At the ML-r²SCAN shifted to the HSE06 gap level, orthorhombic PbCo(SeO3)2 [Pmn21, orthorhombic] shows a refractive index n_c at 589 nm of 2.05.

According to ML-r²SCAN+rVV10 shifted to the HSE06 gap, SnSrSeF2 [P4mm] has a refractive index n_c at 589 nm of 2.41.

At the ML-r²SCAN shifted to the HSE06 gap level, orthorhombic Zn4Ga6S13 [Iba2, orthorhombic] shows a refractive index n_c at 589 nm of 2.50.

At the ML-r²SCAN shifted to the HSE06 gap + SOC level, trigonal CsBiMgI6 [P312, trigonal] shows a refractive index n_c at 589 nm of 2.36.

At the ML-r²SCAN shifted to the HSE06 gap level, monoclinic KRb4At3Pd4O24 [P21, monoclinic] shows a refractive index n_c at 589 nm of 2.21.

According to ML-r²SCAN shifted to the HSE06 gap, Ruddlesden–Popper Sr4Ti3O10 has a refractive index n_c at 589 nm of 2.24.

According to ML-r²SCAN+U+rVV10 shifted to the HSE06 gap, rhombohedral Na3Tl3VBr8 [R-3m, rhombohedral] has a refractive index n_c at 589 nm of 1.96.

According to ML-r²SCAN+rVV10 shifted to the HSE06 gap, orthorhombic Tl2BiSbTe4 [Fdd2, orthorhombic] has a refractive index n_c at 589 nm of 5.69.

At the ML-r²SCAN shifted to the HSE06 gap level, trigonal Cs3V6As2PO24 [P-3, trigonal] shows a refractive index n_c at 589 nm of 1.92.

According to ML-r²SCAN shifted to the HSE06 gap, triclinic ordered InTe0.5S2.5 [P1, triclinic] has a refractive index n_c at 589 nm of 2.68.

According to ML-r²SCAN shifted to the HSE06 gap, rhombohedral TlHCl2 [R-3m, rhombohedral] has a refractive index n_c at 589 nm of 1.95.

According to ML-r²SCAN shifted to the HSE06 gap, TlSn2N3 [Cc] has a refractive index n_c at 589 nm of 3.01.

At the ML-r²SCAN+rVV10 shifted to the HSE06 gap level, La3AgZrSe7 [P63] shows a refractive index n_c at 589 nm of 3.27.

At the ML-r²SCAN+rVV10 shifted to the HSE06 gap level, Cs5AgO2Se [P4/mmm] shows a refractive index n_c at 589 nm of 1.96.

At the ML-r²SCAN+rVV10 shifted to the HSE06 gap level, triclinic K2SeBr2Cl4 [P-1, triclinic] shows a refractive index n_c at 589 nm of 2.41.

According to ML-r²SCAN shifted to the HSE06 gap, Ca7SiN6 [Pbcn] has a refractive index n_c at 589 nm of 2.38.